Values estimated by a neural network for real and hypothetical materials (not first-principles results):

formula, symmetry, functional, L*
BaZn2Zr2, #139, ML-r2SCAN, 77
ordered Ta1.5Nb1.5Ru, #25, ML-r2SCAN, 84
AlGa3Zn3, #148, ML-r2SCAN, 96
MgCo2GeC, Cmcm, ML-r2SCAN, 75
AsSbSr, #38, ML-r2SCAN+rVV10, 76
Au2Ca3La, #11, ML-r2SCAN, 84
C4Sc3, #83, ML-r2SCAN, 69
Ni4Zn, #166, ML-r2SCAN, 84
AgSc, #221, ML-r2SCAN, 66
MgAu4Ge3, P4/mmm, ML-r2SCAN, 88
GeSi5Ti6, #72, ML-r2SCAN, 76
Pd5ScY4, #123, ML-r2SCAN, 76
Ca3EuSe2S2, I4/mmm, ML-r2SCAN+rVV10, 43
PrTi2Zr2, #139, ML-r2SCAN, 82
Au2ScTi, #123, ML-r2SCAN, 71
Pd12TaY3, #123, ML-r2SCAN, 80
Ge2Pt24Si10W2Y, #107, ML-r2SCAN, 79
Cu4Mg3Sc, #123, ML-r2SCAN, 85
La6In3Ru2Rh, P21/m, ML-r2SCAN, 77
CaRhBi, F-43m, ML-r2SCAN+rVV10, 71
GaIn10Nb2Nd2Zn, #189, ML-r2SCAN, 82
Ag2Au2Sr, #12, ML-r2SCAN, 82
AgSY3, #62, ML-r2SCAN, 73
Co2Mn2YZn, #164, ML-r2SCAN, 79
Ac2Hg2La2Ru, #12, ML-r2SCAN, 78
In6MoNb, #123, ML-r2SCAN, 80
C4Pd4RuSb3Sc8, #1, ML-r2SCAN, 73
Cu7KTe6, #1, ML-r2SCAN, 58
Ir2Sc3Y2, #12, ML-r2SCAN, 74
Cu6LiZn12, #166, ML-r2SCAN, 88
As9CaRh12Sn2Sr6, #5, ML-r2SCAN, 75
N4Sc3Zr2, #166, ML-r2SCAN, 79